ML-HSE06+SOC gives the GaAs/Al0.625Ga0.375As0.5625P0.4375 interface, (001) orientation, at the in-plane lattice constant of GaAs (remark: this method failed a lab check) a conduction band offset E_c(second layer) − E_c(first layer) of 0.08 eV.
ML-r²SCAN predicts that LaCu3Si2 (space group C2/m) has a heat of formation of -0.43 eV/atom.